Machine-learning estimates, not calculations

Formula  Space group  System  Method  Result
cubic GaAs  -  single Cl atom replacing As as a nearest neighbour of a vacancy left by a missing Ga atom  ML-HSE06  neutral binding energy 3.54 eV
zinc-blende InP  -  C_i interstitial paired with a Mn interstitial  surrogate HSE06  equilibrium binding energy at mid-gap 1.37 eV
α-Al2O3  R-3c  Ti on the Al site paired with a Cu_i interstitial  estimated HSE06  binding energy (positive if they attract) (Ti_Al(0) + Cu_i(+1) → Ti_Al–Cu_i(+1)) 0.41 eV
wurtzite GaN  -  Nb on Ga's site next to interstitial Mn  ML-predicted HSE06  defect-pair binding energy for Nb_Ga(+1) + Mn_i(+1) → Nb_Ga–Mn_i(+2) 0.33 eV
β-Ga2O3  -  Li substituting for Ga in the first coordination shell of a single Na atom replacing Ga  ML-estimated HSE06  binding energy (positive if they attract) (Li_Ga(-2) + Na_Ga(-2) → Li_Ga–Na_Ga(-4)) -1.52 eV
ferroelectric orthorhombic HfO2  -  complex of Na in place of one Hf atom and Y substituting for Hf  ML-estimated HSE06  binding energy in the neutral charge state 0.77 eV
rutile GeO2  P42/mnm  Ti in place of one Ge atom next to a Cu_i interstitial  ML-HSE06  binding energy with pair and constituents neutral 0.27 eV
wurtzite AlN  -  nearest-neighbour configuration of one Fe atom in place of a host Al atom and one Cr atom in an interstitial position  surrogate HSE06  binding energy of the -1 complex 1.05 eV
4H-SiC  -  interstitial hydrogen paired with an extra, interstitial manganese atom  ML-HSE06  binding energy of the pair in charge state +2 0.9 eV
crystalline InGaZnO4, with Ga and Zn ordered in rows  -  Cr interstitial as a nearest neighbour of Ba substituting for Ga  ML-predicted HSE06  binding energy for Ba_Ga(-1) + Cr_i(+3) → Ba_Ga–Cr_i(+2) 1.49 eV
Si-I  -  complex of a Cl_i interstitial and a Li interstitial  ML-predicted HSE06  complex binding energy, Cl_i(0) + Li_i(+1) → Cl_i–Li_i(+1) 0.36 eV
HfZrO4  Pc  Ge substituting for Hf adjacent to Sr substituting for Hf, an ordered alloy  surrogate HSE06  binding energy (positive if they attract) (Ge_Hf(0) + Sr_Hf(-2) → Ge_Hf–Sr_Hf(-2)) 0.48 eV
C  Fd-3m  germanium at a carbon site next to a vacancy on the carbon site  ML-predicted HSE06  pair binding energy at total charge +1 5.86 eV
bulk 2H-MoS2  -  Hf_Mo substitutional defect adjacent to a single Li atom replacing Mo  estimated HSE06  binding energy (positive if they attract) (Hf_Mo(-1) + Li_Mo(-1) → Hf_Mo–Li_Mo(-2)) 0.64 eV
zinc-blende GaSb  -  Lu on Ga's site next to interstitial Mn  ML-predicted HSE06  energy gain upon Lu_Ga(0) + Mn_i(0) → Lu_Ga–Mn_i(0) 0.2 eV
rhombohedral LaAlO3  -  Hf substituting for La next to a Sn atom occupying an Al site  surrogate HSE06  binding energy (positive if they attract) (Fermi level at the valence band's top) 0.04 eV
bulk 2H-WSe2  -  Li atom occupying a W site beside a Li atom occupying a W site  surrogate HSE06  defect-pair binding energy for Li_W(0) + Li_W(0) → Li_W–Li_W(0) 2.23 eV
alpha-quartz SiO2  P3221  Te occupying one O site with the P-on-O substitution as its nearest neighbour  ML-predicted HSE06  binding energy of the 0 complex 1.07 eV
Si2N2O  Cmc21  single Al atom replacing Si paired with the F_N substitutional defect at nearest-neighbour distance  estimated HSE06  binding energy (positive if they attract) (Al_Si(-1) + F_N(+2) → Al_Si–F_N(+1)) 2.39 eV
zinc-blende GaP  -  Si-on-Ga substitution and F at a site normally held by P on neighbouring sites  ML-predicted HSE06  binding energy of the pair in charge state +3 -0.52 eV
bulk 2H-WS2  -  Ga substituting for W adjacent to C on the W sublattice  ML-predicted HSE06  charge-conserving binding energy for C_W(-1) + Ga_W(-1) → C_W–Ga_W(-2) 0.33 eV
α-Ge  -  Co_Ge-Te_Ge pair  estimated HSE06  binding energy (positive if they attract) (between neutral defects) 1.34 eV
monoclinic ZrO2  -  C_Zr-I_O pair  ML-predicted HSE06  neutral complex dissociation energy 2.85 eV